Estimates for ideal, clean interfaces

Formula & Theory & Remark & Work of separation [J/m²] \\
\hline
cubic Ca (111)/CrSi2-type NbGe$_{2}$ (10$\bar{1}$0) interface & ML-predicted r²SCAN+rVV10 & - & 2.28 \\
orthorhombic CoGe$_{2}$ (201)/hexagonal NbN (10$\bar{1}$1) interface & ML-predicted r²SCAN+rVV10 & - & 3.33 \\
Pt (001) in contact with Ta-terminated ε-Fe2N-structured Ta$_{2}$N (10$\bar{1}$1) & ML-predicted r²SCAN+rVV10 & this method has passed no lab check, and failed one on pairs that react & 6.14 \\
P63/mmc Ti3AlC2(0001) on C2/m TaSb2(10-1) & ML-predicted r²SCAN+rVV10 & - & 2.7 \\
trigonal Ti$_{2}$O (10$\bar{1}$0)/hexagonal V$_{2}$AlC (0001) interface & ML-predicted r²SCAN+rVV10 & - & 5.32 \\
I4/mcm CsN3(112) on P-3m1 MgCl2(0001) & ML-predicted r²SCAN+rVV10 & - & 0.19 \\
4H SiC (10$\bar{1}$0)/rhombohedral CaSnF$_{6}$ (01$\bar{1}$2) interface & ML-predicted r²SCAN+rVV10 & - & 2.66 \\
hexagonal MoC (10$\bar{1}$0)/t-ZrO$_{2}$ (100) interface & ML-predicted r²SCAN+rVV10 & this method failed a lab check: work of separation & 1.38 \\
tetragonal SnF$_{4}$ (001)/cubic NaBr (100) interface & ML-predicted r²SCAN+rVV10 & - & 0.26 \\
P6/mmm SrPd5(10-10) on Fm-3m ZrB12(110) & ML-predicted r²SCAN+rVV10 & - & 3.68 \\
tetragonal Y$_{2}$BiO$_{2}$ (103)/B1 KF (100) interface & ML-predicted r²SCAN+rVV10 & this method failed a lab check: work of separation & 0.6 \\
monoclinic Co$_{2}$Al$_{9}$ (001)/fcc Cu (110) interface & ML-predicted r²SCAN+rVV10 & - & 3.19 \\
Al3Sc(111) on CaF2(110) (fluorite structure) & ML-predicted r²SCAN+rVV10 & this method failed a lab check: a work of adhesion's change between two substrates & 0.58 \\
CuAu-type NbIr (101)/hexagonal SrAg$_{5}$ (0001) interface & ML-predicted r²SCAN+rVV10 & - & 2.79 \\
monoclinic TaSb$_{2}$ (001)/TiAl3-type NbGa$_{3}$ (101) interface & ML-predicted r²SCAN+rVV10 & - & 2.65 \\
TaN (10$\bar{1}$0) [P$\bar{6}$2m]/quartz-type AlAsO$_{4}$ (0001) interface & ML-predicted r²SCAN+rVV10 & this method failed a lab check: work of separation & 3.3 \\